ML-HSEsol predicts that Ag2B2Se3S in Pmn21, no. 31 has a static permittivity of 9. ML-r2SCAN+U and HSE06 gives BaV2Co6Te3O20 in R-3, no. 148 a static permittivity of 11. ML-r2SCANh gives K2S2O5 in P21/m, no. 11 a static permittivity of 5.6. ML-DFT (r2SCAN) predicts that Pr2IrO4(CN2) in P-1 has a static permittivity of 15. ML-r2SCAN and HSE06 gives Al2(B3O7)(OH) in Pnma, no. 62 a static permittivity of 4.5. ML-hybrid DFT (HSE06) gives LuLa3O6 in P2, no. 3 a static permittivity of 18. ML-r2SCANh gives CaMg2Al2N4 in I41/amd, no. 141 a static permittivity of 15. ML-r2SCANh predicts that MgWNF5 in P21/c, no. 14 has a static permittivity of 5.4. ML-DFT (r2SCAN) gives TlPb2ScSe4 in P2, no. 3 a static permittivity of 54. ML-r2SCAN+U and HSE06 predicts that GeV3S9 in Cm, no. 8 has a static permittivity of 12. ML-r2SCAN+rVV10, with HSE06's ε∞ predicts that Mn6Bi2S9 in P3221, no. 154 has a static permittivity of 28. ML-PBE0 gives zinc iodide (ZnI2) in I-43m, no. 217 a static permittivity of 5.9. ML-DFT (r2SCAN) predicts that Ni5O4S in P63/mmc, no. 194 has a static permittivity of 14. ML-r2SCAN and r2SCAN+rVV10 gives Hf3TlTe3H3S4 in P3m1, no. 156 a static permittivity of 20. ML-r2SCAN+U gives ZrMo3O8 in P-3m1 a static permittivity of 21. ML-hybrid DFT (HSE06) predicts that SrGeO2 in Pnma has a static permittivity of 10.